Estimates from a network trained on simulations for possibly hypothetical materials (not calculations):

ML-DFT (r2SCAN) gives Sn<sub>0.46</sub>In<sub>0.44</sub>Ga<sub>0.06</sub>Zn<sub>0.04</sub>O<sub>1.71</sub> glass (remark: a learned potential made the glass) a DC dielectric constant of 15.3.
ML-HSE06 + SOC predicts that In0.3125Ga0.6875P/AlP on GaAs(001) (remark: this method failed a lab check) has a VBO (In<sub>0.3125</sub>Ga<sub>0.6875</sub>P relative to AlP) of 0.48 eV.
ML-r2SCAN+rVV10 with HSE06 band edges gives bromine replacing selenium (BrSe) in GeAsSe (space group #52) (remark: further charges may be stable) a transition level ε(+1/0) measured from the VBM of 1.54 eV.
ML-hybrid DFT (HSE06) gives the (100) surface of HfMoO4 (space group P21/c) (from the bulk band edges) an ionization energy of 6.22 eV.
an ML model of a dielectric-dependent hybrid + SOC gives β-Al1.5In0.5O3/β-Al1.25Ga0.75O3 on β-AlGaO3(001) (remark: this method failed a lab check) a CBO (β-Al<sub>1.25</sub>Ga<sub>0.75</sub>O<sub>3</sub> relative to β-Al<sub>1.5</sub>In<sub>0.5</sub>O<sub>3</sub>) of 0.43 eV.
ML-r2SCAN with HSE06 band edges gives antisite tellurium on the rubidium sublattice (TeRb) in Rb<sub>2</sub>Te<sub>3</sub> (space group #71) (in the growth regime where the defect forms most readily) (remark: further charges may be stable) a defect formation enthalpy with the Fermi energy at midgap of 0.89 eV.
ML-r2SCAN+U and HSE06 predicts that Ba<sub>2</sub>FeWO<sub>6</sub> double perovskite (space group #225) has an ε<sub>s</sub> of 27.3.
ML-r2SCANh predicts that Sc<sub>2</sub>GeSe<sub>4</sub> (space group #166) (remark: without LO-TO splitting) has a maximum zone-center phonon frequency (no LO-TO splitting) of 278 1/cm.
an ML model of a learned potential predicts that amorphous Al42Sb38Ta20 oxynitride with 7% N has a mass density of 4.94 g/cc.
ML-DFT (r2SCAN) gives crystalline MoNbC<sub>2</sub> on an amorphous SiO<sub>2</sub> substrate (remark: a learned potential made the glass) a W<sub>sep</sub> (unrelaxed) of 0.65 J m⁻².
ML-r2SCAN+rVV10 predicts that Zn<sub>11</sub>NiTe<sub>8</sub>Se<sub>2</sub>O<sub>2</sub> (space group #149) has a bulk elastic modulus of 59 GPa.
ML-DFT (r2SCAN) gives CaFe2Pt (space group Cmcm) a bulk elastic modulus of 87 GPa.
ML-r2SCAN with HSE06 band edges predicts that Si on N's site in C16H19N2Sb (space group P-1) (in the growth that favours it most) (remark: further charges may be stable) has a defect formation enthalpy with the Fermi energy at midgap of 3.97 eV.
ML-r2SCAN with HSE06 band edges gives molybdenum replacing arsenic (MoAs) in orthorhombic As<sub>2</sub>O<sub>5</sub> (remark: further charges may be stable) a transition level ε(0/-1) measured from the VBM of 3.82 eV.
ML-r2SCAN with HSE06 band edges predicts that Mo on Al's site in GaAl3N4 (space group Cm) (remark: further charges may be stable) has a transition level ε(0/-1) measured from the VBM of 4.29 eV.
ML-r2SCAN with HSE06 band edges predicts that an oxygen vacancy (VO) in Ca<sub>3</sub>Zn<sub>3</sub>Se<sub>2</sub>O<sub>12</sub> (space group #230) (remark: further charges may be stable) has a transition level ε(+1/0) measured from the VBM of 2.20 eV.
ML-r2SCAN+rVV10 predicts that the Sn(100)/1L-HfS<sub>2</sub> junction has a W<sub>ad</sub> (unrelaxed) of 0.40 J m⁻².
ML-DFT (r2SCAN) gives Na<sub>2</sub>CuP (space group #63) (at T = 300 K) a k<sub>L</sub> (no isotope scattering) of 2.57 W/m·K.
ML-DFT (r2SCAN) predicts that the Pt–Sb antisite pair in Pt<sub>3</sub>Sb<sub>2</sub> (space group #62) (charge: 0) has an antisite pair formation energy (nearby sites) of 2.21 eV.
ML-DFT (r2SCAN) predicts that amorphous SiO<sub>2</sub>/HfO<sub>2</sub> with a mixed-oxide dipole layer (50% Al, 50% Pa) (remark: a learned potential made the glass; this method failed a lab check; the HfO2 is largely crystalline) has a threshold voltage shift ΔV<sub>th</sub> of -0.006 V.
ML-r2SCAN+U+rVV10 predicts that the (0 0 1) VMoO<sub>5</sub> surface (space group #12) has an ionization energy of 7.13 eV.
ML-DFT (r2SCAN) gives the Ga–Ge antisite pair in Zn<sub>3</sub>Ga<sub>3</sub>TaGe<sub>2</sub>O<sub>14</sub> (space group #150) (charge: 0) an antisite pair formation energy (nearby sites) of 0.56 eV.
ML-DFT (r2SCAN) gives the (10-1) surface of HBO2 (space group P21) an ionization energy of 8.28 eV.
ML-r2SCAN+rVV10 predicts that a neutral Zn vacancy in Hf4PdZn (space group P4/mmm) (Zn-rich) has a formation enthalpy of 1.99 eV.